Predictions of a model fitted to DFT for real and hypothetical materials (not calculations)

Formula	Functional	Remark	Zero-frequency dielectric constant
amorphous ZnO-Ga<sub>2</sub>O<sub>3</sub>-GeO<sub>2</sub> (molar ratio 73.4:18.3:8.3)	ML-DFT-r2SCAN	a learned potential made the glass	11.9